Estimates for ideal, clean interfaces

Calculations on Pm-3m LaPd3(111) on C2/m Ni3Sn4(100) with surrogate r2SCAN+rVV10 yield a work of separation of 2.7 J/m².
With surrogate r2SCAN+rVV10, we obtain for cubic TiN(100) on a NiAs-type RhTe(10-10) substrate a work of separation of 0.83 J/m².
With surrogate r2SCAN+rVV10, we obtain for bcc K(111) on a fcc Ni(100) substrate a work of separation of 1.23 J/m².
With surrogate r2SCAN+rVV10, we obtain for Pm-3m MgPd(100) on I-42d CuBS2(101) (remark: this method failed a lab check: work of separation) a work of separation of 1.78 J/m².